These calculated values have been blurred a little, so none is exact

We ran approximate HSE06 on a complex of O occupying one N site and Mg on the Al sublattice at nearest-neighbour separation in wurtzite AlN (P63mc) and found that its fixed-charge binding energy (q = 0) is 0.81 eV. When O on interstitial sites in charge state -2 in 4H-SiC is calculated with approximate r2SCAN, the migration enthalpy (within the (0 0 1) plane) is 3.47 eV. When substitutional La on the Zr site paired with La substituting for Zr at nearest-neighbour distance in HfZrO4 (Pc) (an ordered alloy) is calculated with approximate HSE06 (remark: La_Zr–La_Zr(+1) has rearranged away from the named sites; the host may rearrange around La_Zr–La_Zr(+1); a lower state of La_Zr–La_Zr(+1) may be missing; La_Zr–La_Zr(0) has rearranged away from the named sites; the host may rearrange around La_Zr–La_Zr(0)), the ε(+1/0) referenced to the valence band edge is 0.59 eV. When Ga-site Sn with an adjacent Ga vacancy [-2] in wurtzite GaN is calculated with approximate r2SCAN, the energy barrier for diffusion (excluding formation) (within the (0 0 1) plane) is 2.82 eV.